Surrogate-model predictions

When As on Al's site next to Si on Al's site in θ-Al2O3 [C2/m] is calculated with ML-HSE06 hybrid DFT, the binding energy (positive if they attract) (As_Al(0) + Si_Al(+1) → As_Al–Si_Al(+1)) is 0.15 eV.
We ran ML-estimated HSE06 hybrid DFT on a pair made of a vanadium interstitial defect and a missing C atom in 4H-carborundum and found that its binding energy (positive if they attract) (between neutral defects) is 3.89 eV.
We ran ML-HSE06 hybrid DFT on Ag on Si's site next to Bi on Si's site in diamond cubic Si [Fd-3m] and found that its binding energy (positive if they attract) (Fermi level at the valence band's top) is 0.22 eV.
When a pair made of Sr incorporated on the Hf sublattice and Al incorporated on the Hf sublattice (SrHf–AlHf) in monoclinic hafnium(IV) oxide [P21/c, no. 14] is calculated with ML-HSE06 hybrid DFT, the binding energy (positive if they attract) (Al_Hf(-1) + Sr_Hf(0) → Al_Hf–Sr_Hf(-1)) is 1.77 eV.
We ran ML-predicted HSE06 hybrid DFT on a pair made of Se incorporated on the N sublattice and Se incorporated on the N sublattice (SeN–SeN) in α-gallium mononitride and found that its binding energy (positive if they attract) (Se_N(+1) + Se_N(+1) → Se_N–Se_N(+2)) is -0.44 eV.
When a pair made of Cd incorporated on the Zr sublattice and C incorporated on the O sublattice (CdZr–CO) in monoclinic zirconium(IV) oxide [P21/c, no. 14] is calculated with surrogate HSE06 hybrid DFT, the binding energy (positive if they attract) (C_O(+2) + Cd_Zr(-2) → C_O–Cd_Zr(0)) is 1.91 eV.
When a pair made of Ge incorporated on the In sublattice and Ge incorporated on the In sublattice (GeIn–GeIn) in zinc blende indium monophosphide is calculated with ML-predicted HSE06 hybrid DFT, the binding energy (positive if they attract) (Fermi level at mid-gap) is -0.35 eV.
We ran ML-estimated HSE06 hybrid DFT on a pair made of Li incorporated on the Si sublattice and Be incorporated on the Si sublattice (LiSi–BeSi) in α-quartz silicon(IV) oxide and found that its binding energy (positive if they attract) (Fermi level at the valence band's top) is 2.47 eV.
We ran estimated HSE06 hybrid DFT on a pair made of Zr incorporated on the In sublattice and Na incorporated on the In sublattice (ZrIn–NaIn) in bixbyite diindium trioxide and found that its binding energy (positive if they attract) (Na_In(-2) + Zr_In(+1) → Na_In–Zr_In(-1)) is 1.02 eV.
We ran ML-estimated HSE06 hybrid DFT on a pair made of Ta incorporated on the Zn sublattice and Be incorporated on the Ga sublattice (TaZn–BeGa) in indium gallium zinc oxide [P2/m, no. 10] (alloy with ordered site occupancy) and found that its binding energy (positive if they attract) (Be_Ga(-1) + Ta_Zn(+2) → Be_Ga–Ta_Zn(+1)) is 0.9 eV.